Properties predicted by machine learning for materials that may not exist (not first-principles results):

When Rb3KMo2O8 (C2) is calculated with ML-r2SCAN + spin-orbit coupling, the CB spin splitting is 0.0 meV. When triclinic Ba2Ge3O18Si3Tl2Y2 (P-1) is calculated with ML-r2SCAN + spin-orbit coupling, the CB spin splitting is 0.0 meV. When trigonal Br2Cl20K3Li3Pb3 (P312) is calculated with ML-r2SCAN + spin-orbit coupling, the CB spin splitting is 0.1 meV. We ran ML-r2SCAN + spin-orbit coupling on Bi2B3Br3 (I4/mcm) and found that its CB spin splitting is 0.0 meV. When SrPrEuNbO6 (P-1) is calculated with ML-r2SCAN + spin-orbit coupling, the CB spin splitting is 0.0 meV. When Rh3TeBr4Cl3 (P3m1) is calculated with ML-r2SCAN + spin-orbit coupling, the CB spin splitting is 4.2 meV. When BaCa2PbBr8 (P2/m) is calculated with ML-r2SCAN + spin-orbit coupling, the CB spin splitting is 0.0 meV. When hexagonal intermetallic KGaSn (P63/mmc) is calculated with ML-r2SCAN + spin-orbit coupling, the CB spin splitting is 0.0 meV.